Surrogate-model predictions

Fm-3m NaF(100) on P4/nmm BaHBr(001); estimated r2SCAN+rVV10; W_sep 0.25 J m⁻²